Estimates, from a fitted model

Columns: ML-estimated phononic thermal conductivity [W/(m K)]; ML-estimated mean atomic volume [Å³]
EuRh$_{0.6}$Ir$_{0.4}$Si$_3$ 5.0, 17.65
Lu$_2$Ru$_2$C$_3$ 10, 13.41
RuPdSb$_{3.6}$Mg$_{2.4}$ 1.7, 21.9
Ce$_{0.182}$La$_{0.728}$Fe$_4$Sb$_{11.97}$ 1.4, 22.4
AlS$_3$Si 7.0, 19.77
Eu$_2$CdN$_2$ 2.7, 18.56
Yb$_{0.94}$Co$_4$Sb$_{11.37}$N$_{0.7}$ 1.9, 21.4
Pr$_{0.9}$Fe$_4$Sb$_{11.52}$As$_{0.48}$ 1.3, 22.2